Neural-network predictions for known or invented materials (not simulated directly)

When ZnAlCrS$_4$ in Imma, no. 74 is calculated with ML-r2SCAN, the stiffness matrix element C$_{11}$ is 173 GPa.
When FeNiGe$_6$ in C2/m, no. 12 is calculated with ML-r2SCAN, the stiffness matrix element C$_{11}$ is 193 GPa.